{"formula": "orthorhombic Y4C5(110) on cubic LuS(100)", "xc": "ML-r²SCAN+rVV10", "interfacial contact potential [eV]": 1.21}